Estimated by a model fitted to DFT

Calculations on a Mg–Sn defect pair (Mg(Zr)–Sn(Zr)) in monoclinic zirconium oxide with ML-predicted HSE yield a binding energy (positive if they attract) (Mg_Zr(+1) + Sn_Zr(0) → Mg_Zr–Sn_Zr(+1)) of 0.33 eV.